Predictions of a model fitted to DFT for materials that may not exist (not simulated directly).

[ML-r²SCAN] elemental silver [I4/mmm, No. 139], dilute Pd impurity: dissolution energy from the elemental solute = -0.2 eV
[ML-r2SCAN with HSE06 band edges] Cd4Al6MoO16 [I-43m, No. 217], Cd-site Li (Li_Cd) (remark: further charges may be stable): (0/−) defect level above the top of the valence band = 1.8 eV